## tetragonal RuO2 (110)/cubic ScPtSb (100)
ML-r2SCAN+rVV10 results
remark: this method failed a lab check
work of interfacial separation: 2.18 J m-2

## amorphous HfSiO4–Mo3Ru interface
ML-r²SCAN results
remark: a learned potential made the glass; this method failed a lab check
effective work function: 4.21 eV

## Al2NbO5(120) slab (Pnnm, no. 58)
ML-r²SCAN results
ionization energy: 4.47 eV

## amorphous Ge37In7Se45S11
ML-r²SCAN results
remark: a learned potential made the glass
static dielectric constant: 17.1

## Sc2PtAlS (P4/nmm)
ML-GGA-PBEsol results
room-temperature resistivity: 39.6 uOhm cm

## BaPr2ZnO5 (Pnma, no. 62)
ML-r²SCAN results
remark: without LO-TO splitting
highest phonon wavenumber at q = 0 (without LO–TO splitting): 595 1/cm

## Cr4CoAlB4(001) slab (Pmm2, no. 25)
ML-r²SCAN results
surface formation energy: 2.56 J m-2

## Tl2CeAcS4 (P2/m), (111) surface, from the bulk band edges
ML-HSE results
ionization energy: 4.67 eV

## AcPtZn(101) slab (Pnma, no. 62)
ML-RPBE results
O adsorption energy (RPBE): -1.70 eV

## Mg4Be8Zn8Te15Se5 (C2/m)
ML-DD-r2SCANH with spin-orbit coupling results
predicted Eg: 2.68 eV

## Be2Ge5N8 (C2/m, no. 12), temperature: 300
ML-r²SCAN results
average LTC at 300 K excluding isotope scattering, from r2SCAN Boltzmann transport calculations: 59 W/(m·K)

## ordered Mg0.0625Cd0.5Hg0.4375SiSb0.25As1.75 (P-1, no. 2)
ML-r2SCAN+rVV10, quasi-harmonic to first order results
mean linear thermal expansion coefficient at 300 K from r2SCAN: 5.8 ×10⁻⁶ K⁻¹

## SO2(101) slab (P1, no. 1), from the bulk band edges
ML-r2SCAN+rVV10 results
ionization energy: 7.73 eV

## Ba2Bi28PdRh6 (Fddd, no. 70)
ML-r²SCAN results
predicted Eg: 0.00 eV

## a-HfGeOx (Hf:Ge = 56:44)
ML-r²SCAN results
remark: a learned potential made the glass
static dielectric constant: 13.1

## a-TiTaOx (Ti:Ta = 76:24)
ML-r2SCAN+rVV10 results
remark: a learned potential made the glass
mass density: 5.10 g/cm3

## CdZnTe2 (001) contacted by YIr2
ML-r2SCAN with HSE06 band edges results
remark: this method failed a lab check
barrier height ΦBn: 0.45 eV

## BaIn2ZrF8 (P2/m, no. 10)
ML-r²SCAN results
conduction-band effective mass: 0.83 mₑ

## ordered LuHf1.5Zr1.5ScSi4 (P4/mmm, no. 123)
ML-r²SCAN results
modulus of rigidity: 83 GPa

## Rh5GaBi2 (I4/mcm, no. 140), neutral vacancy on the Rh sublattice, μ_Rh at the Rh-rich limit
ML-r²SCAN results
defect formation enthalpy ΔHf: 0.02 eV

## Rb2YNpSe4 (P2/m, no. 10), Se-on-Np antisite
ML-r2SCAN+rVV10 with HSE06 band edges results
remark: further charges may be stable
E(0/1+) - E_VBM: 0.27 eV

## ScPd on InAs(001)
ML-r²SCAN results
γ_int: -0.07 J m-2

## LaRhO3 (Pnma), Mg on La's site, in the growth that favours it most
ML-r2SCAN with HSE06 band edges results
remark: further charges may be stable
defect formation energy at mid-gap: 1.06 eV

## N4C2SeO (I-4, no. 82), pair of C_O and O_C antisite defects, charge: 0
ML-r²SCAN results
formation energy of a pair of neighbouring anti-site defects: 4.04 eV